## amorphous Al<sub>30.4</sub>Y<sub>9.7</sub>Sc<sub>4</sub>O<sub>35.8</sub>N<sub>20.1</sub>
ML-r2SCAN results
remark: a learned potential made the glass
formation energy: -2.6 eV/atom

## TiSnBO3N (P3)
ML-r2SCAN results
estimated band gap: 1.7 eV

## LaGaO<sub>3</sub>/BaTiO<sub>3</sub> heterojunction, coherently strained to (001)-oriented LaScO<sub>3</sub>
an ML model of a dielectric-dependent hybrid + spin-orbit coupling results
remark: this method failed a lab check
hole barrier from the first layer into the second: -0.3 eV

## triclinic AlVO<sub>4</sub> (aluminum orthovanadate) (P-1, triclinic), H interstitial (H<sub>i</sub>)
ML-DD-RSH-CAM results
remark: further charges may be stable
transition level above valence band (+1/0): 3.0 eV

## Cr2Mo4O9 (R3c)
ML-r2SCAN results
electronic permittivity by r2SCAN: 9

## amorphous Si<sub>15.5</sub>Al<sub>13.1</sub>Ta<sub>10.1</sub>O<sub>32.5</sub>N<sub>28.8</sub>
ML-r2SCAN+rVV10 results
remark: a learned potential made the glass
density: 5.0 g/cm³

## K(110) on YF<sub>3</sub>(010)
ML-r2SCAN+rVV10 with HSE06 band edges results
electron barrier: 1.9 eV

## orthorhombic Ca<sub>4</sub>InSbTe<sub>4</sub> (Imm2, orthorhombic)
ML-HSE06 results
energy of formation: -1.5 eV per atom